At the ML-r2SCAN meta-GGA level, Y5UZn2Au3 in I4/mmm shows a colour CIELAB (L*) of 76.2.

At the ML-r2SCAN meta-GGA level, Cu12Ni6B3P4Ru4 in R-3m shows a colour CIELAB (L*) of 79.0.

At the ML-r2SCAN meta-GGA level, Ta4ZnB3N6 in Pmn2_1 shows a colour CIELAB (L*) of 69.2.

According to ML-r2SCAN meta-GGA, La2Ir3NiGa4 in P-4m2 has a colour CIELAB (L*) of 78.3.

According to ML-r2SCAN meta-GGA, GaHgO2 in R-3m has a colour CIELAB (L*) of 54.3.

At the ML-r2SCAN meta-GGA level, Ba3Cu2 in P4/mbm shows a colour CIELAB (L*) of 77.0.

At the ML-r2SCAN meta-GGA level, Sr3Pa2O7 in I4/mmm shows a colour CIELAB (L*) of 35.9.

According to ML-r2SCAN meta-GGA, ScBN in P6_3/mmc has a colour CIELAB (L*) of 68.8.